Machine-learning estimates, not calculations

ML-r2SCAN+rVV10 run on film of GeSe (100) on MoO3 (100) finished: work of separation = 0.3 J/m²
ML-r2SCAN+rVV10 run on film of ScB2 (11-20) on Co2FeAl (111) finished: work of separation = 4.1 J/m²
ML-r2SCAN+rVV10 run on film of Hf3Al3C5 (0001) on MgPSe3 (0001) (remark: this method failed a lab check: work of separation) finished: work of separation = 1.9 J/m²
ML-r2SCAN+rVV10 run on CuAu (101)/TiSi2 (010) (C54 type) interface (remark: this method has passed no lab check, and failed one on pairs that react) finished: work of separation = 2.9 J/m²
ML-r2SCAN+rVV10 run on film of MgPd (111) on cubic ZnS (111)A (remark: this method failed a lab check: work of separation) finished: work of separation = 1.4 J/m²
ML-r2SCAN+rVV10 run on film of LaZn5 (0001) on BaPd (010) finished: work of separation = 1.6 J/m²
ML-r2SCAN+rVV10 run on film of Sn (100) on Cu2ZnGeSe4 (001) (remark: this method failed a lab check: work of separation) finished: work of separation = 0.7 J/m²
ML-r2SCAN+rVV10 run on film of ZnIn2Se4 (100) on MgSiAs2 (001) finished: work of separation = 1 J/m²
ML-r2SCAN+rVV10 run on film of TaB2 (10-11) on KCl (110) (remark: this method failed a lab check: work of separation) finished: work of separation = 0.5 J/m²
ML-r2SCAN+rVV10 run on film of HfB12 (100) on FePt (100) finished: work of separation = 4.7 J/m²
ML-r2SCAN+rVV10 run on CuZn(110) on SrO(110) (rock salt structure) (remark: this method failed a lab check: a work of adhesion's change between two substrates) finished: work of separation = 1.3 J/m²
ML-r2SCAN+rVV10 run on film of TiN (100) on BaHfN2 (001) (remark: this method failed a lab check: work of separation) finished: work of separation = 1.1 J/m²
ML-r2SCAN+rVV10 run on K(110) on Sr-ended SrSnO3(010) (orthorhombic perovskite structure) (remark: this method failed a lab check: a work of adhesion's change between two substrates) finished: work of separation = 0.5 J/m²
ML-r2SCAN+rVV10 run on film of Y3TaO7 (100) on Na2O (110) finished: work of separation = 1.3 J/m²
ML-r2SCAN+rVV10 run on film of B (11-20) on BaZrO3 (110) finished: work of separation = 1.7 J/m²
ML-r2SCAN+rVV10 run on film of ScRh3 (100) on Hf5Te4 (110) finished: work of separation = 2.8 J/m²
ML-r2SCAN+rVV10 run on Im-3m Ta(110) on R-3m SrNiF6(11-20) (remark: this method failed a lab check: work of separation) finished: work of separation = 5.2 J/m²
ML-r2SCAN+rVV10 run on P63/mmc PdTe(10-10) on Pnma SrZnO2(001) (remark: this method failed a lab check: work of separation) finished: work of separation = 0.7 J/m²
ML-r2SCAN+rVV10 run on film of PrPt2 (110) on Mg2Si (110) (remark: this method failed a lab check: work of separation) finished: work of separation = 2.5 J/m²
ML-r2SCAN+rVV10 run on film of Nb5Si3 (101) on Ca2SnO4 (010) (remark: this method failed a lab check: work of separation) finished: work of separation = 3.1 J/m²
ML-r2SCAN+rVV10 run on film of SrCl2 (111) on c-BN (111)B finished: work of separation = 0.9 J/m²
ML-r2SCAN+rVV10 run on Fm-3m Co2MnGe(110) on Fd-3m ZnAl2O4(110) (remark: this method failed a lab check: work of separation) finished: work of separation = 1.7 J/m²
ML-r2SCAN+rVV10 run on P3121 Te(10-10) on R-3m RbDyS2(10-14) finished: work of separation = 0.4 J/m²
ML-r2SCAN+rVV10 run on film of AgAlS2 (110) on InOF (100) finished: work of separation = 2 J/m²